Machine-learning estimates, not calculations

[ML-HSE06] polar orthorhombic hafnium dioxide (space group Pca21, No. 29), Nb-Mg pair (NbHf–MgHf): binding energy (positive if they attract) (Mg_Hf(-2) + Nb_Hf(-1) → Mg_Hf–Nb_Hf(-3)) = -0.26 eV
[surrogate HSE06] 2H-tungsten(IV) selenide, Si-O pair (SiSe–OSe): binding energy (positive if they attract) (O_Se(0) + Si_Se(-2) → O_Se–Si_Se(-2)) = 0.07 eV